compound & theory & remark & valence band offset (Si0.875Ge0.125 relative to Si0.59375Ge0.40625) [eV] \\
\hline
Si0.875Ge0.125/Si0.59375Ge0.40625 heterojunction, strained to Si0.46875Ge0.53125 (001) & ML-HSE06 + SOC & this method failed a lab check & -0.14 \\